Compound; Space group; Case; Method; E_m [eV]
zinc sulphide; P6₃mc; vacancy-mediated S self-diffusion, ion charge: -2, path: the easiest; ML-HSE06 on a learned potential's paths; 1.69
RaTi₄O₉; Pmmn; vacancy-mediated Ra self-diffusion, ion charge: 2, path: the easiest; ML-HSE06 on a learned potential's paths; 1.50